Machine-learning estimates, not calculations

| formula | symmetry | system | theory | remark | result |
|---|---|---|---|---|---|
| hexagonal La2O3 | P-3m1 | Na interstitial and the Cl_O substitutional defect on neighbouring sites | ML-estimated HSE06 | - | binding energy for all-neutral constituents 0.36 eV |
| InGaZnO4 | P2/m | nearest-neighbour configuration of Ca on the In sublattice and Sr substituting for In, an ordered alloy | ML-HSE06 | - | binding energy (positive if they attract) (Fermi level at the conduction band's bottom) -0.4 eV |
| cubic BAs | - | Ni_B-Si_As pair | ML-estimated HSE06 | - | complex binding energy for total charge 0 0.82 eV |
| HfO2 | Pca21 | nitrogen migration by the interstitial mechanism, polar orthorhombic, charge -1 | surrogate r2SCAN | - | kinetic barrier to long-range diffusion 0.86 eV |
| rutile GeO2 | - | complex of one Ca atom in place of a host Ge atom and the Ga-on-Ge substitution at nearest-neighbour separation | ML-predicted HSE06 | - | binding energy (positive if they attract) (Ca_Ge(+1) + Ga_Ge(0) → Ca_Ge–Ga_Ge(+1)) 0.98 eV |
| diamond cubic Si | Fd-3m | Mn_Si-V_Si pair | ML-estimated HSE06 | shallow levels aren't counted | ε(-1/-2) − E_V 1.12 eV |
| zinc-blende InP | - | Sn atom occupying an In site beside Nb at an In site | ML-estimated HSE06 | shallow levels aren't counted | transition level below conduction band (+2/+1) 0.63 eV |
| α-Al2O3 | - | first-neighbour pair formed by the C-on-O substitution and interstitial Be | estimated HSE06 | - | reaction energy gain for C_O(+2) + Be_i(+2) → C_O–Be_i(+4) -0.68 eV |